Calculated results with some random noise added

{"formula": "zinc-blende ZnSe", "case": "Cl on Se's site next to Cl on Se's site", "xc": "approximate HSE06", "complex binding energy with E_F at mid-gap [eV]": -0.52}
{"formula": "2H-AlN", "case": "Si on Al's site next to Si on Al's site", "xc": "approximate HSE06", "binding energy (positive if they attract) (Si_Al(-1) + Si_Al(+1) → Si_Al–Si_Al(0)) [eV]": 0.71}
{"formula": "cuprite Cu2O", "case": "Cl substituting for O paired with a Mg_Cu substitution", "xc": "approximate HSE06", "remark": "Cl_O–Mg_Cu can rearrange into a lower defect", "transition level above valence band (+2/+1) [eV]": 1}
{"formula": "bixbyite In2O3", "case": "interstitial Ge atoms, q = +4", "xc": "approximate r2SCAN", "remark": "r2SCAN's barrier changed by -0.67 eV from the smaller supercell to the larger, so it may not be converged in the cell's size", "long-range migration barrier (in all three dimensions) [eV]": 0.89}